Estimates for ideal, clean interfaces

Q: What does ML-estimated r2SCAN+rVV10 give for a tetragonal NbP(101)/triclinic In$_{4}$Sn$_{3}$O$_{12}$(001) stack (remark: this method failed a lab check: work of separation)?
A: The ideal work of separation (W$_{sep}$) is 2.22 J m⁻².

Task: estimate the ML-estimated r2SCAN+rVV10 result for an orthorhombic Ta$_{5}$B$_{6}$(010)/tetragonal CdSnAs$_{2}$(101) stack (remark: this method failed a lab check: work of separation).
Answer: ideal work of separation (W$_{sep}$) 1.68 J m⁻²

Q: What does ML-estimated r2SCAN+rVV10 give for a bcc Na(110)/rock-salt ThP(100) stack?
A: The ideal work of separation (W$_{sep}$) is 0.64 J m⁻².

Q: What does ML-estimated r2SCAN+rVV10 give for a tetragonal LuVO$_{4}$(110)/trigonal CaSb$_{2}$O$_{6}$(11-20) stack?
A: The ideal work of separation (W$_{sep}$) is 1.49 J m⁻².